crystal, space group, functional, result
Sr₂CuGaO₃S, "P4/nmm, tetragonal", ML-DFT-PBEsol, predicted smallest valence-to-conduction band separation at the same k-point 0.79 eV
MgCd4Te5, P3m1, ML-DD-r²SCANH with spin-orbit coupling, DD-r²SCANH Eg(min. direct) − Eg(fundamental) 0.002 eV
Co₄Pd₂In₂C, "P4/mmm, tetragonal", ML-DFT (r2SCAN), average volume per atom 13.0 A^3/atom
Y₃In₂Bi₃Te₉S₃, "Cmcm, orthorhombic", ML-r²SCAN+rVV10, phonon contribution to the Helmholtz free energy (T = 200 K) -16.6 meV per atom